Approximate values from a learned model for possibly hypothetical materials.

ML-r2SCAN+rVV10 gives MgCdTe$_2$ in Pna2$_1$, No. 33 an isochoric specific heat at 298 K of 0.245 J/(g K).
ML-r2SCAN+U predicts that BaTl2MnV2O8 in P-3 has a log moment slope with log volume of 0.06.
ML-r2SCAN meta-GGA predicts that La$_2$O$_3$ in P6$_3$/mmc, No. 194 has an electron mass (in the ab plane) of 0.86 m_e.
ML-r2SCAN meta-GGA gives Ca$_{12}$HfGa$_8$I in C2/c, No. 15 a longitudinal sound speed of 4.18 km/s.
ML-r2SCAN meta-GGA predicts that Pt$_4$VCo$_3$ in Pm, No. 6 has a Poisson ratio of 0.317.
ML-r2SCAN meta-GGA predicts that Na$_2$AlH$_5$ in P-1, No. 2 has a density of 1.41 g/cm³.
ML-r2SCAN+U predicts that NiSbO$_4$ in I4$_1$md, No. 109 has a predicted band gap with spin-orbit coupling of 0.10 eV.
ML-r2SCAN meta-GGA predicts that Ti$_6$AuSn$_2$ in P-62m, No. 189 has a states at Fermi level with spin-orbit coupling of 0.627 per eV per atom.
ML-HSE06 hybrid DFT gives La11Sn2Sb5As2 in Immm a predicted band gap with spin-orbit coupling of 0.00 eV.
ML-r2SCAN meta-GGA gives Zn$_3$BeTe$_4$ in P3m1, No. 156 an isochoric specific heat at 298 K of 0.260 J/(g K).
ML-r2SCAN meta-GGA gives La$_5$Sn$_2$Ge$_5$ in C2/m, No. 12 an interband ε2 (1 eV) of 31.4.
ML-r2SCAN+rVV10 predicts that SnGeSe$_2$ in Pm, No. 6 (temp. 300 K) has a tunnelling percent of conductivity of 3.9.
ML-r2SCAN shifted to the HSE06 gap gives LiF$_2$ in Cmce, No. 64 a refractive index at 589 nm of 1.75.
ML-r2SCAN+U gives Sr$_2$Ca$_6$Ir$_8$O$_{23}$ in Pmm2, No. 25 a density of 8.10 g/cm³.
ML-r2SCAN meta-GGA gives YCo$_2$GeGa in I4mm, No. 107 a Young's modulus of 173 GPa.
ML-r2SCAN meta-GGA predicts that Sc$_6$CoAl$_5$ in Cmmm, No. 65 has a Poisson ratio of 0.261.